an Ag₂MgS₂(011) slab [P2₁/c] was studied in ML-r2SCAN+rVV10, where its ionization potential equals 5.51 eV. Cr₃CN₂ [Immm] was studied in ML-r²SCAN, where its bulk modulus K equals 252 GPa. Within ML-r2SCAN with HSE06's shift, non-crystalline Ag-As-Ti (17 at.% As and 4 at.% Ti, balance Ag) (remark: a learned potential made the glass; this method failed a lab check) is found to have an estimated Tauc gap energy ET of 1.84 eV. Within ML-r2SCAN+U, Ba₃V₄(PO₄)₆ [P2₁] is found to have an electron effective mass m* of 35 m0. Within ML-r²SCAN, La2Fe2O5 [P42/m] is found to have an electronic dielectric permittivity εel (r2SCAN meta-GGA) of 5.90. the BaSnO₃/K₀.₅Ag₀.₅NbO₃ heterojunction grown on BaSn₀.₅Ge₀.₅O₃(001) was studied in an ML model of a dielectric-dependent hybrid + spin-orbit coupling (remark: this method failed a lab check), where its barrier height for electrons going from BaSnO₃ to K₀.₅Ag₀.₅NbO₃ equals -0.02 eV. Within ML-r2SCAN with HSE06's shift, Ge-Te-Se glass (38 at.% Te and 17 at.% Se, balance Ge) (remark: a learned potential made the glass; this method failed a lab check) is found to have an estimated Tauc gap energy ET of 0.49 eV. Ca₈Gd₁₅AuO₃₂ [Cm] was studied in ML-r²SCAN, where its ΔHf equals -3.35 eV atom⁻¹. Within ML-r²SCAN, a KBa₂GaO₄(001) slab [Pnma] is found to have a surface energy γ of 0.65 J m-2. Within ML-r2SCAN+rVV10 with HSE06 band edges, Pm-3m ScAl3(110) on F-43m BeTe(110) (remark: this method failed a lab check) is found to have an n-type Schottky barrier of 1.36 eV. LaNi₄P₃ [P4/mmm] was studied in ML-r²SCAN, where its estimated energy gap equals 0.00 eV. Within ML-r²SCAN, Zn3V on amorphous HfO2 (remark: a learned potential made the glass) is found to have an unrelaxed interfacial separation energy per unit area of 1.12 J m-2. a Cd₂NH(0001) slab [R-3m] (from the bulk band edges) was studied in ML-r²SCAN, where its ionization potential equals 4.50 eV. Within ML-r²SCAN, Ce₅C₃N₂ [R-3m] is found to have a shear modulus μ of 60 GPa. Within ML-r²SCAN, Mn5Pd2 [R-3m] is found to have a ΔHf of -0.26 eV atom⁻¹. Within ML-r2SCAN+rVV10, the Ti₂CCl₂/single-layer WSSe (S side down) contact is found to have an unrelaxed separation energy per unit area of 0.29 J m-2.